Predictions of a model fitted to DFT for materials that may not exist (not simulated directly):

Calculations on the WSSe monolayer (S side down)/Au (110) interface with ML-r2SCAN+rVV10 yield a unrelaxed work of separation of 0.76 J/m².
With ML-r2SCAN+rVV10, we obtain for Pmmn Ag3Sn(100) on I-4 ZnGa2Se4(100) (remark: this method failed a lab check) a work of separation of 0.59 J/m².
Calculations on Cu on Ca's site in Ca2MoTiSi2O10 (P-1) (in the growth that favours it most) with ML-r2SCAN with HSE06 band edges (remark: further charges may be stable) yield a formation energy with Fermi level in mid gap of 1.10 eV.
Calculations on Sn(HF2)F3 (C2/c, monoclinic) with ML-r2SCAN+rVV10 yield a bulk modulus of 28.8 GPa.
With ML-r2SCAN on a learned potential's paths, we obtain for interstitial N (N_i) diffusion in YMnSiN (P4/nmm, tetragonal) (path: the easiest) a migration barrier of 1.22 eV.
Calculations on CsLaAl2Sb2W2O16 (Pm, monoclinic) with ML-DD-r2SCANH with spin-orbit coupling yield a predicted band gap of 5.33 eV.
Calculations on C7H9CuW3N5O10 (P2_1/m, monoclinic) with ML-r2SCAN+rVV10 yield a formation energy of -0.82 eV per atom.
Calculations on CaMnOsO6 (C2, monoclinic) with ML-HSE yield a predicted band gap of 1.47 eV.
Calculations on Rb2Li2B2O5 (Cmcm, orthorhombic) with ML-HSE yield an electronic permittivity of 2.44.
Calculations on SmCuIn2 (I4/mmm, tetragonal) with ML-r²SCAN yield a phonon-limited resistivity at 300 K of 21.1 μΩ cm.
Calculations on Ba3SnI2 (C2/m) with ML-r2SCAN+rVV10 yield an electron effective mass of 0.45 electron masses.
Calculations on amorphous As23Te14Se63 (at.%) with an ML model of a learned potential yield a density of 4.48 g/cm³.